Machine-learning estimates, not calculations

Task: estimate the estimated r2SCAN+rVV10 result for Zn(0001) on a V-terminated VB$_{2}$(0001) substrate (remark: this method has passed no lab check, and failed one on pairs that react).
Answer: work of separation 3.5 J/m²

Q: What does estimated r2SCAN+rVV10 give for a film of ScPt$_{3}$(111) on NiSi$_{2}$(110)?
A: The work of separation is 3.4 J/m².

Q: What does estimated r2SCAN+rVV10 give for a film of Zn$_{2}$SnO$_{4}$(001) [spinel (100)] on YCuS$_{2}$(100)?
A: The work of separation is 0.9 J/m².

Task: estimate the estimated r2SCAN+rVV10 result for Cmcm YGe3(001) on P6/mmm YbSi2(11-20).
Answer: work of separation 1.6 J/m²

Q: What does estimated r2SCAN+rVV10 give for a film of TiSi(210) on tetragonal ZrO$_{2}$(001) (remark: this method failed a lab check: work of separation)?
A: The work of separation is 1.8 J/m².

Q: What does estimated r2SCAN+rVV10 give for Au(001) on HfC(110) (rock salt structure) (remark: this method has passed no lab check, and failed one on pairs that react)?
A: The work of separation is 3.1 J/m².

Q: What does estimated r2SCAN+rVV10 give for P63/m Ti3Se4(10-10) on R-3m CuCrO2(01-12) (remark: this method failed a lab check: work of separation)?
A: The work of separation is 1.3 J/m².

Task: estimate the estimated r2SCAN+rVV10 result for a film of Pd$_{4}$Se(110) on Si$_{3}$Ge(110) [diamond structure (100)] (remark: this method failed a lab check: work of separation).
Answer: work of separation 3.8 J/m²

Q: What does estimated r2SCAN+rVV10 give for a film of CeO$_{2}$(111) on PtS$_{2}$(0001)?
A: The work of separation is 0.4 J/m².

Q: What does estimated r2SCAN+rVV10 give for a film of HoS(100) on Ni$_{3}$Sn$_{4}$(001)?
A: The work of separation is 1.5 J/m².

Q: What does estimated r2SCAN+rVV10 give for a film of TaIr$_{3}$(111) on Zn$_{2}$PN$_{3}$(100) (remark: this method failed a lab check: work of separation)?
A: The work of separation is 2.2 J/m².

Task: estimate the estimated r2SCAN+rVV10 result for Fm-3m Rh(110) on P-3m1 Ta2C(01-11).
Answer: work of separation 4.7 J/m²

Q: What does estimated r2SCAN+rVV10 give for Pa-3 PdSb2(110) on P3m1 CuScS2(11-20) (remark: this method failed a lab check: work of separation)?
A: The work of separation is 1 J/m².

Task: estimate the estimated r2SCAN+rVV10 result for Fm-3m Th(100) on C2/m NbTe2(20-1).
Answer: work of separation 1.8 J/m²

Q: What does estimated r2SCAN+rVV10 give for a film of ScB$_{2}$(10$\bar{1}$1) on Er(10$\bar{1}$0)?
A: The work of separation is 2.9 J/m².

Q: What does estimated r2SCAN+rVV10 give for Zn(0001) on a CoSi$_{2}$(111) substrate (remark: this method has passed no lab check, and failed one on pairs that react)?
A: The work of separation is 2 J/m².

Task: estimate the estimated r2SCAN+rVV10 result for a film of PtGe$_{2}$(010) on Ag$_{2}$SO$_{4}$(111) (remark: this method failed a lab check: work of separation).
Answer: work of separation 1.1 J/m²

Q: What does estimated r2SCAN+rVV10 give for Na(110) on an OsO$_{2}$(101) substrate (remark: this method has passed no lab check, and failed one on pairs that react)?
A: The work of separation is 1.7 J/m².

Q: What does estimated r2SCAN+rVV10 give for P-421m AgYTe2(100) on P21/m TiS3(10-1)?
A: The work of separation is 0.2 J/m².

Task: estimate the estimated r2SCAN+rVV10 result for R-3m Sb2Te3(0001) on P-3m1 HfSe2(0001).
Answer: work of separation 0.2 J/m²

Task: estimate the estimated r2SCAN+rVV10 result for a film of BiOI(001) on CeO$_{2}$(110).
Answer: work of separation 0.4 J/m²

Task: estimate the estimated r2SCAN+rVV10 result for Pm-3m MgPd(100) on Fd-3m ZnAl2O4(110) (remark: this method failed a lab check: work of separation).
Answer: work of separation 1.6 J/m²

Task: estimate the estimated r2SCAN+rVV10 result for a film of Ni$_{3}$Si(110) on PrScO$_{3}$(001) (remark: this method failed a lab check: work of separation).
Answer: work of separation 2.1 J/m²

Task: estimate the estimated r2SCAN+rVV10 result for a film of Ti$_{2}$AlN(10$\bar{1}$0) on In(110).
Answer: work of separation 1.6 J/m²

Task: estimate the estimated r2SCAN+rVV10 result for Pm-3m LaCd(100) on P6/mmm NbB2(0001).
Answer: work of separation 3.9 J/m²

Task: estimate the estimated r2SCAN+rVV10 result for a film of ScPt(110) on trigonal Si$_{3}$N$_{4}$(10$\bar{1}$0) (remark: this method failed a lab check: work of separation).
Answer: work of separation 3.1 J/m²

Q: What does estimated r2SCAN+rVV10 give for a film of Cu$_{2}$ZnSnS$_{4}$(100) on BiGaO$_{3}$(001)?
A: The work of separation is 0.9 J/m².

Q: What does estimated r2SCAN+rVV10 give for a film of Os(0001) on monoclinic MoO$_{2}$(10$\bar{1}$)?
A: The work of separation is 2.7 J/m².

Task: estimate the estimated r2SCAN+rVV10 result for a film of Mo$_{3}$Ga(111) on Li$_{2}$Te(111) (remark: this method failed a lab check: work of separation).
Answer: work of separation 1.4 J/m²

Task: estimate the estimated r2SCAN+rVV10 result for P3m1 CuScS2(11-20) on Fmmm Cs2P3(111).
Answer: work of separation 0.5 J/m²

Q: What does estimated r2SCAN+rVV10 give for a film of TaIr$_{3}$(111) on InSb(111)A (remark: this method failed a lab check: work of separation)?
A: The work of separation is 2.5 J/m².

Q: What does estimated r2SCAN+rVV10 give for a film of WN(10$\bar{1}$2) on BiF$_{3}$(100) (remark: this method failed a lab check: work of separation)?
A: The work of separation is 2 J/m².